# Approximate values from a learned model for materials that may not exist

1. CoGaTaO6 (C2/c): ML-r2SCAN+U (remark: without LO-TO splitting) highest-frequency Γ mode without LO–TO splitting 783 1/cm